compound & functional & n-type SBH [eV] \\
\hline
Cu(001) on SiO2(101) (α-cristobalite structure) & ML-r²SCAN+rVV10 with HSE06 band edges & 3.66 \\
antimony(0001) on a lead fluoride (111) (fluorite structure) substrate & ML-r²SCAN+rVV10 with HSE06 band edges & 2.49 \\